At the ML-r2SCAN level, monoclinic HfAg2Te3 in C2/m (remark: without LO-TO splitting) shows a highest zone-center phonon frequency of 176 cm⁻¹.
At the ML-r2SCAN level, tetragonal PdK2Cl2F4 in I4/mmm shows a mean electron effective mass of 0.8 electron masses.
At the ML-r2SCAN+rVV10 with HSE06 band edges level, Ge on P's site in In4AsP3 in Pnna (remark: further charges may be stable) shows a transition level above valence band (0/-1) of 0.1 eV.
At the ML-r2SCAN level, tetragonal Ni19Cu2Fe3In3Th in P4/mmm shows a bulk modulus of 178 GPa.
According to ML-r2SCAN, trigonal Pb2Cu5Hf8 in P3m1 has a shear modulus of 49 GPa.
According to ML-HSE06, tetragonal Cs4SiS4 in P42/nmc has a predicted band gap of 3.8 eV.
At the ML-r2SCAN level, triclinic In8Zn8SbAs7S8(100) surface in P1 shows a surface energy of 0.5 J/m².
At the ML-DD-RSH-CAM level, the point defect Si_Zn in monoclinic Zn3TeSe2 in Cc (remark: further charges may be stable) shows a transition level above valence band (0/-1) of 2.6 eV.
According to ML-r2SCAN, orthorhombic ordered Sr0.5Ca0.5Au in Pmma has a plasma frequency of 4.6 eV.
According to an ML model of a dielectric-dependent hybrid + SOC, the interface of β-Al0.75In0.5Ga0.75O3 with β-In0.25Al0.75GaO3 on a (−201) β-In0.25Ga1.75O3 substrate (remark: this method failed a lab check) has a hole barrier from the first layer into the second of 0.2 eV.
According to ML-r2SCAN+rVV10, Sc0.14Sb0.42Se0.44 glass (remark: a learned potential made the glass) has a density of 5.2 g/cm³.
According to ML-r2SCAN, Rb2Zn2ThSeO4 in Cmcm has an electronic permittivity by r2SCAN of 3.9.